Surrogate-model predictions

| Formula | Space group | System | Functional | Remark | Result |
|---|---|---|---|---|---|
| bixbyite indium sesquioxide | Ia-3 | K_i–O_i center | ML-HSE06 | - | binding energy E_b ((K_i–O_i)′ from K_i^• + O_i′′, energy released on pairing) 1.2 eV |
| corundum aluminium oxide | - | P_i diffusion, triply positive | ML-predicted r2SCAN | - | migration barrier 2.85 eV |
| ordered zinc-blende In0.5Ga0.5As | - | B_i diffusion, singly negative | surrogate HSE06 | - | migration barrier 1.03 eV |
| InGaZnO4 (indium gallium zinc oxide) | P2/m | Hf_Ga–V_Ga center, an ordered alloy | ML-HSE06 | shallow levels aren't counted | (-/2-) charge transition level above the VBM 1.37 eV |
| fluorite-type nickel disilicide | - | Ru–vacancy pair moving on the Si sublattice | ML-r2SCAN | - | migration barrier 1.98 eV |
| zinc-blende CdTe | F-43m | Ga on Cd's site next to Hf on Cd's site | ML-predicted HSE06 | - | binding energy E_b ((Ga_Cd–Hf_Cd)^••• from Ga_Cd^• + Hf_Cd^••, energy released on pairing) -0.44 eV |
| HfO2 | Pca21 | Br on O's site next to F on O's site | surrogate HSE06 | shallow levels aren't counted | (4+/2+) charge transition level below the CBM 5.54 eV |
| zircon-type hafnium orthosilicate | - | Cu_Si–Na_Hf center | ML-HSE06 | - | binding energy E_b (Fermi level at the valence band maximum, energy released on pairing) 0.33 eV |